At the ML-r2SCAN meta-GGA level, Co2FeB3 (Pnma) shows a magnetization of 0.30 T.